Estimates, from a fitted model

For each compound: ML-estimated fundamental band gap [eV]; ML-estimated highest phonon frequency [cm⁻¹]; ML-estimated elastic modulus [GPa]
BaGaClF4, 7.0, 615, 60
Sm0.8Y0.2ZnNO, 2.7, 669, 170
CsNiBr2.7Cl0.3, 2.7, 263, 22
Rb2Hg6S7, 1.6, 323, 36
Cr0.7Cu0.3O, 2.6, 669, 180
SiBiS3 [P-31m], 1.3, 631, 43
Na3ZnBi5Te3O16, 3.1, 723, 59
Sc0.11Ga0.89N [P6_3mc], 3.5, 729, 240